Estimates for ideal, clean interfaces

With ML-estimated r2SCAN+rVV10, we obtain for Bi(0001) on LaGaO3(010) (orthorhombic perovskite structure) (remark: this method failed a lab check: a work of adhesion's change between two substrates) a work of separation of 1 J/m².